These calculated values have been blurred a little, so none is exact.

Entry for In0.0625Ga0.9375As0.8125Sb0.1875/InGaAs (75% In), (001) orientation, at the in-plane lattice constant of InP: approximate HSE06 + SOC VBO (first layer relative to the second layer) = 0.2 eV.
With exchange and correlation described by approximate HSE06 + SOC, the VBO (first layer relative to the second layer) for AlSb/Al0.5625Ga0.4375As0.0625Sb0.9375, (001) orientation, at the in-plane lattice constant of InAs is -0.41 eV.
In the case of GaSb/In0.25Al0.75P0.4375Sb0.5625, (110) orientation, at the in-plane lattice constant of GaSb, the VBO (first layer relative to the second layer) from approximate HSE06 + SOC is about 0.5 eV.
The approximate HSE06 + SOC VBO (first layer relative to the second layer) for HgCdS (56.25% Hg)/HgMgSe (25% Hg), (001) orientation, at the in-plane lattice constant of InP is 0.1 eV.
Approximate HSE06 + SOC predicts the VBO (first layer relative to the second layer) for In0.125Al0.1875Ga0.6875As/GaAsP (25% P), (001) orientation, at the in-plane lattice constant of GaAs0.75P0.25 to be 0.07 eV.
The VBO (first layer relative to the second layer) that approximate HSE06 + SOC assigns to In0.25Al0.75As0.9375P0.0625/In0.375Al0.625As0.5P0.5, (001) orientation, at the in-plane lattice constant of GaAs0.6875Sb0.3125 is about 0.3 eV.
We report the approximate HSE06 + SOC VBO (first layer relative to the second layer) for AlGaAs (50% Al)/InGaP (18.75% In), (110) orientation, at the in-plane lattice constant of GaAs as about -0.1 eV.
Entry for β-Ga2O3/β-Al0.75In0.25GaO3, (001) orientation, at the in-plane lattice constant of β-AlGaO3 (remark: this method failed a lab check: barrier for holes): approximate dielectric-dependent hybrid + SOC VBO (first layer relative to the second layer) = -0.26 eV.
With approximate HSE06 + SOC, the VBO (first layer relative to the second layer) for AlGaAs (56.25% Al)/In0.1875Al0.625Ga0.1875P, (110) orientation, at the in-plane lattice constant of GaAs is about 0.75 eV.
For InAlAs (93.75% In)/InAsP (62.5% P), (001) orientation, at the in-plane lattice constant of GaSb, the approximate HSE06 + SOC VBO (first layer relative to the second layer) is -0.1 eV.
